crystal, functional, remark, electron barrier [eV]
"Pd3Pb on Si(001), with segregated Te", ML-r2SCAN with HSE06 band edges, this method failed a lab check, 0.4